{"formula": "HfAu₁₄Sb", "sg": "P4/mmm", "case": "(110) surface", "xc": "ML-RPBE", "Cl adsorption energy (RPBE) [eV]": -0.7}
{"formula": "K₂BaTa₂O₇", "sg": "I4/mmm", "xc": "ML-r²SCAN", "electron effective mass m* [m0]": 0.5}
{"formula": "Tl₂Sb₂S₆", "sg": "Immm", "xc": "ML-r²SCAN", "remark": "without LO-TO splitting", "highest optical phonon frequency at Γ [cm⁻¹]": 375}
{"formula": "Li₂Ca", "sg": "Fd3̄m", "xc": "ML-r2SCAN, from the Fermi surface", "directionally averaged Drude plasma energy [eV]": 5.4}
{"formula": "Ce₃CoC₄", "sg": "P1̄", "xc": "ML-r²SCAN", "ωp [eV]": 1.3}
{"formula": "amorphous SiO₂/HfO₂ with a mixed-oxide dipole layer (75% Y, 25% In)", "xc": "ML-r²SCAN", "remark": "a learned potential made the glass; this method failed a lab check; the HfO2 is largely crystalline", "shift in threshold voltage [V]": -0.33}
{"formula": "MgCl₂", "sg": "Ibam", "case": "(110) surface", "xc": "ML-r2SCAN+rVV10", "surface energy [J/m²]": 0.2}
{"formula": "Li₅V₄BrO₆F₁₃", "sg": "P1̄", "xc": "ML-r2SCAN+U", "electron effective mass m* [m0]": 16}
{"formula": "ThC", "sg": "Fm-3m", "case": "C migration by the vacancy mechanism, path: the easiest", "xc": "ML-r2SCAN on a learned potential's paths", "barrier height for migration [eV]": 2.0}
{"formula": "Ti₂TeSe₂", "sg": "R3̄m", "case": "(0001) surface", "xc": "ML-r²SCAN", "E_vac − EF [eV]": 5.1}
{"formula": "chalcopyrite magnesium germanium arsenide (100)/orthorhombic strontium zirconate (010)", "xc": "ML-r2SCAN+rVV10 with HSE06 band edges", "valence-band offset (MgGeAs₂ minus SrZrO₃) [eV]": 3.3}
{"formula": "Ta", "sg": "Im3̄m", "case": "dilute S impurity", "xc": "ML-r²SCAN", "heat of solution with respect to the pure elemental solute [eV]": -0.1}